Predictions of a model fitted to DFT (not first-principles results):

Q: What does an ML model of the study of adsorption in HSE06 (starting from r²SCAN's structures) give for the (100) surface of Ta4Te3S3 in C2/m?
A: The HSE06 adsorption energy of H2O is -0.44 eV.

Q: What does ML-r²SCAN+rVV10 give for C12H11NO6 in P-1, no. 2?
A: The average electron effective mass is 7.9 m_0.

Q: What does ML-r2SCAN meta-GGA give for Pr4N2Se3 in C2/c, no. 15 (absolute temperature 300 K)?
A: The isotope-pure lattice thermal conductivity (LTC) is 2.02 W m⁻¹ K⁻¹.

Q: What does ML-r2SCAN meta-GGA give for a-SiBON (23 at.% Si, 19.6 at.% B, 21.8 at.% O and 35.6 at.% N) (remark: a learned potential made the glass)?
A: The εs is 5.72.

Task: estimate the ML-r²SCAN+rVV10 result for Na3RbK2As2 in P3m1.
Answer: estimated bandgap energy 0.51 eV

Q: What does ML-r²SCAN+rVV10 with HSE06 band edges give for the cubic YB12(110)/tetragonal AlGaAs2(112) [zincblende (110)] contact (remark: this method failed a lab check)?
A: The electron barrier height is 0.82 eV.

Q: What does ML-r²SCAN+rVV10 give for a-S-Ca (13 at.% Ca, balance S) (remark: a learned potential made the glass)?
A: The tensile modulus is 13.9 GPa.

Task: estimate the ML model of the study of adsorption in HSE06 (starting from r²SCAN's structures) result for a (0 1 0)-oriented surface of GaRu2Er3P2 in Cmcm, no. 63.
Answer: ΔE_S* (HSE06) -2.67 eV

Task: estimate the ML-RPBE result for a (2 0 -1)-oriented surface of FeEr2Sb2 in C2/m, no. 12.
Answer: DFT (RPBE) adsorption energy for H* -0.10 eV

Task: estimate the ML-r2SCAN meta-GGA result for a (11-20)-oriented surface of CrW3 in P-6, no. 174.
Answer: vacuum work function 4.66 eV

Q: What does ML-HSE06 hybrid DFT give for a-Se-Si (43 at.% Si, balance Se) (remark: a learned potential made the glass)?
A: The estimated Eg excluding tail states is 2.69 eV.

Task: estimate the ML-r²SCAN+rVV10 result for amorphous Sb31Ag7Se62 (remark: a learned potential made the glass).
Answer: energy of formation ΔEf -0.13 eV atom⁻¹

Task: estimate the ML-r2SCAN meta-GGA result for a-ZrHfON (27 at.% Zr, 13.3 at.% Hf, 17.9 at.% O and 41.8 at.% N) (remark: a learned potential made the glass).
Answer: εs 29.3

Task: estimate the ML-HSE06 hybrid DFT result for Sr2UF8 in C2/m.
Answer: estimated bandgap energy 3.61 eV

Task: estimate the ML-r2SCAN meta-GGA result for La4Dy7PdPt10Au7 in R3m.
Answer: Drude plasma frequency 2.77 eV

Task: estimate the ML-HSE06 hybrid DFT result for Mg on Al's site in AlPS4 in P-42c (remark: further charges may be stable).
Answer: charge-state transition level (0/−) referenced to the VBM 0.78 eV

Q: What does ML-HSE06 hybrid DFT give for AlGaLuNdO6 in P21, no. 4?
A: The static dielectric constant is 18.0.

Task: estimate the ML-r²SCAN+U+rVV10 result for RhO4N in Pna21, no. 33.
Answer: estimated bandgap energy 1.47 eV

Q: What does ML-r²SCAN+rVV10 give for a (0 1 0)-oriented surface of GaTeCl in Pnnm, no. 58?
A: The ionization potential is 6.97 eV.

Task: estimate the ML-r2SCAN meta-GGA result for Sr3TeRuC3 in Pmc21, no. 26.
Answer: estimated bandgap energy 0.17 eV

Q: What does ML-r2SCAN meta-GGA give for the (11-20) surface of Ba3In2MoO9 in P-3m1?
A: The surface energy γ is 1.04 J/m².

Task: estimate the ML-r2SCAN meta-GGA result for a (1 1 0)-oriented surface of Ga2Ba3O5ClF in I4mm, no. 107.
Answer: surface energy γ 0.87 J/m²

Task: estimate the ML-r²SCAN+rVV10 result for double-layer ZrCl2 (remark: this method failed a lab check).
Answer: work of adhesion (Wad) 0.251 J/m²

Task: estimate the ML-r2SCAN meta-GGA result for a-SiBON (25.1 at.% Si, 14.8 at.% B, 35.5 at.% O and 24.6 at.% N) (remark: a learned potential made the glass).
Answer: εs 4.94